About these data: all values are estimated by a machine-learned model of the named method and are neither calculated nor measured. Some random noise has been added.

When germanium at a site normally held by Si at an interface site in the Sc0.8Y0.2O1.5/Si(001) stack (remark: an idealized interface; a learned potential made the glass) is treated with estimated DFT-r2SCAN, the interface segregation energy (lowest-energy interface site minus semiconductor bulk site) is 0.3 eV.
Using estimated DFT-HSE06, we find that the binding energy (positive if they attract) (between neutral defects) for the magnesium–scandium complex (Mg_Si–Sc_Si) in silicon (Si) is 2.0 eV.
The estimated DFT-HSE06 number for the complex binding energy (neutral pair from neutral constituents, positive means attraction) of a Coᵢ-Ruᵢ pair in zinc-blende GaSb (F4̄3m) is about 1.2 eV.
Modelling Ta(110) in contact with tetragonal zirconia-structured HfO2(001) across an interface containing chlorine at a dose of 2.6e14 cm^-2 (remark: not checked against measurements) with estimated DFT-r2SCAN, one finds that the relaxed separation energy per unit area is 0.54 J/m².
